# Output of a DFT surrogate for known or invented materials (not calculations)

| formula | space group | functional | result |
|---|---|---|---|
| O12Rb4SrU3 | Im-3m | ML-r²SCAN shifted to the HSE06 gap + spin-orbit coupling | νd 23 |
| HfMnO6Sn | P42nm | ML-r²SCAN+U shifted to the HSE06 gap | absorption coefficient at 589 nm from direct transitions 0 per μm |
| H6Mg2Rh | Fm-3m | ML-r²SCAN | electronic DOS g(EF) 0.12 per eV per atom |
| Ag(001) deposited on TiSi-terminated Ti5Si3(0001) | - | ML-r²SCAN+rVV10 | equilibrium interfacial distance d0 2.0 Å |